ML-r²SCAN+rVV10 and r²SCAN predicts that C5H9N2O8Bi (C2221) has an IR intensity of the most intense mode of 3092 km/mol.